Please note that all values here are machine-learned estimates of the indicated method's results, not actual calculations or measurements. Some random noise has been added.

For a single O interstitial at the interface of SiGe(100) with an overlayer of Sc (remark: an idealized interface), the interface segregation energy (referenced to the dopant inside the semiconductor, negative if the best interface site attracts it) expected from ML-DFT-r2SCAN is -2.87 eV.
For the relaxed separation work for an interface holding an amount of Mn equivalent to 1/3 ML between W(110) and ZrN(001) (remark: not checked against measurements), the ML-DFT-r2SCAN value is 2.9 J/m^2.
If you need the interfacial work of separation for the interface between Cr(110) and Pb-terminated PbTiO₃(100) containing 12.2 atoms/nm² of S (remark: this method failed a lab check: a work of adhesion's change between two substrates), ML-r²SCAN+rVV10 gives 0.5 J/m^2.
For the relaxed work of separation (impurity left on the energetically preferred surface) of an interface holding 7.5e14 atoms/cm² of H between Ir(111) and YTaO₄(010) (remark: this method failed a lab check: a work of adhesion's change between two substrates), ML-r²SCAN+rVV10 yields 0.7 J/m^2.
Modelling TaN-terminated Ta₂N(-12-11) covered first with H at 10.8 atoms per nm² and then with Ag(111) (remark: this method has passed no lab check, and failed one on pairs that react) with ML-r²SCAN+rVV10, one finds that the film-substrate work of separation (including relaxation, with the impurity remaining on the surface where it is more stable) is about 1.3 J/m^2.
For the sodium-platinum pair (Na_{i}–Pt_{i}) in diamond-cubic Ge, the ML-DFT-HSE06 binding energy (positive if they attract) (between neutral defects) is 1.1 eV.
Next is a H–Mo defect pair (H_{i}–Mo_{i}) in diamond-cubic germanium (Fd-3m), where ML-DFT-HSE06 puts the binding energy Eb (neutral defects, positive if bound) at about 1.7 eV.
As for a complex of gold in an interstitial position and a substitutional chromium impurity in germanium (Ge), the pair binding energy (neutral pair from neutral constituents, > 0 is attractive) with ML-DFT-HSE06 comes out at 1.2 eV.
In this work, the binding energy (positive if they attract) (between neutral defects) for S on Ge's site next to interstitial N in diamond-cubic Ge (Fd-3m) at the ML-DFT-HSE06 level is 2.3 eV.
ML-DFT-HSE06 puts the binding energy (positive if they attract) (between neutral defects) for an As-on-O substitution complexed with the Zr interstitial in m-hafnium dioxide at about 4.09 eV.
For a system consisting of a complex of a platinum substitutional on germanium and a selenium substitutional on germanium in zincblende GeSi (alloy with ordered site occupancy), the ML-DFT-HSE06 binding energy (positive if they attract) (between neutral defects) is 1.0 eV.
With ML-DFT-HSE06, the binding energy (positive if they attract) (between neutral defects) for a nearest-neighbor W_{i}–Hf_{i} pair in zinc-blende SiGe (an ordered alloy) is 1.1 eV.
With ML-DFT-HSE06, the complex binding energy for neutral pair from neutral constituents (positive if bound) for a Sb_W-Cl_i pair in 2H-tungsten diselenide is 0.3 eV.
Going by ML-r²SCAN+rVV10, the relaxed interfacial work of separation for an overlayer of Fe(110) on Pd-terminated PdCoO₂(0001) with Mn impurities at 1.5e14 cm⁻² at the buried interface (remark: this method has passed no lab check, and failed one on pairs that react) should be about 5.47 J/m^2.
Density functional theory with ML-DFT-r2SCAN puts the best-site segregation energy for a single Ru interstitial located at the Si(110)/Hf₅Ge₃ (Mn5Si3 type) boundary (remark: an idealized interface) at about -3.29 eV.
